TcNiGe2Au4 (No. 2) by ML-DFT (r2SCAN) -> interband ε2 at 1.25 eV 40.5
Ti2ScN2 (No. 12) by ML-DFT (r2SCAN) -> interband ε2 at 1.25 eV 20.9
AuCo5Ga8TiSc3 (No. 31) by ML-DFT (r2SCAN) -> interband ε2 at 1.25 eV 29.5
Zn4Ag2C (I4/mmm) by ML-DFT (r2SCAN) -> interband ε2 at 1.25 eV 16.0
SrZrCu (C2/m) by ML-DFT (r2SCAN) -> interband ε2 at 1.25 eV 22.5
RbY8B32Rh7 (No. 70) by ML-DFT (r2SCAN) -> interband ε2 at 1.25 eV 19.3
Ir2Ag7Cu10Zn7 (No. 10) by ML-DFT (r2SCAN) -> interband ε2 at 1.25 eV 28.0
Ba3Ni7B2 (R-3m) by ML-DFT (r2SCAN) -> interband ε2 at 1.25 eV 25.1
CsGa2 (P63/mmc) by ML-DFT (r2SCAN) -> interband ε2 at 1.25 eV 11.5
Co6RhMg (No. 123) by ML-DFT (r2SCAN) -> interband ε2 at 1.25 eV 39.1
Ni2CrCa (No. 123) by ML-DFT (r2SCAN) -> interband ε2 at 1.25 eV 30.8
In3Fe3Pt14Au (P-3m1) by ML-DFT (r2SCAN) -> interband ε2 at 1.25 eV 40.4
Au3RuNb10Ta2 (No. 47) by ML-DFT (r2SCAN) -> interband ε2 at 1.25 eV 53.1
Pt3CoMn2 (No. 155) by ML-DFT (r2SCAN) -> interband ε2 at 1.25 eV 37.0
Ga2V4BF (No. 47) by ML-DFT (r2SCAN) -> interband ε2 at 1.25 eV 26.6
Au2CaSr (No. 38) by ML-DFT (r2SCAN) -> interband ε2 at 1.25 eV 15.3
GaNaSi (No. 129) by ML-DFT (r2SCAN) -> interband ε2 at 1.25 eV 3.73
Bi5Sn3Sc (No. 1) by ML-r2SCAN+rVV10 -> interband ε2 at 1.25 eV 57.1
Ta5RuRh4 (P4/mmm) by ML-DFT (r2SCAN) -> interband ε2 at 1.25 eV 15.7
Ba2Ir2Ga5 (P4/mmm) by ML-DFT (r2SCAN) -> interband ε2 at 1.25 eV 6.2
Zn2CoBa2 (No. 12) by ML-DFT (r2SCAN) -> interband ε2 at 1.25 eV 24.4
platinum digermanide (No. 58) by ML-DFT (r2SCAN) -> interband ε2 at 1.25 eV 16.4
Ta3TiC2Sb2 (No. 156) by ML-DFT (r2SCAN) -> interband ε2 at 1.25 eV 34.2
IrCo4W (No. 216) by ML-DFT (r2SCAN) -> interband ε2 at 1.25 eV 48.0
Mn3Y2Si2Ge3 (No. 83) by ML-DFT (r2SCAN) -> interband ε2 at 1.25 eV 25.6
Ir4Sn2CuGa3 (No. 59) by ML-DFT (r2SCAN) -> interband ε2 at 1.25 eV 25.2
MgTiNi2 (Pmn21) by ML-DFT (r2SCAN) -> interband ε2 at 1.25 eV 25.4
InPd2Y (No. 194) by ML-DFT (r2SCAN) -> interband ε2 at 1.25 eV 14.2
SnSc5Te4 (No. 87) by ML-DFT (r2SCAN) -> interband ε2 at 1.25 eV 4.91
Ti2Pd9Au (P4/mmm) by ML-DFT (r2SCAN) -> interband ε2 at 1.25 eV 41.1
Pt7Co9 (No. 221) by ML-DFT (r2SCAN) -> interband ε2 at 1.25 eV 35.8
LiTaSi (No. 74) by ML-DFT (r2SCAN) -> interband ε2 at 1.25 eV 25.5